Surrogate-model predictions

a HgCdTe2 (001) [zincblende (100)]/RuSi (100) junction was studied in ML-predicted r2SCAN+rVV10, where its work per unit area to separate the interface into two free surfaces equals 1.22 J m-2.

Within ML-predicted r2SCAN+rVV10, a Rb2Te (111)/SrBi2O4 (100) junction is found to have a work per unit area to separate the interface into two free surfaces of 0.19 J m-2.

a Co2Si (101)/InP (111)B junction was studied in ML-predicted r2SCAN+rVV10 (remark: this method failed a lab check: work of separation), where its work per unit area to separate the interface into two free surfaces equals 3.13 J m-2.

Within ML-predicted r2SCAN+rVV10, Fm-3m Au(111) on Fm-3m Cu(110) is found to have a work per unit area to separate the interface into two free surfaces of 2.94 J m-2.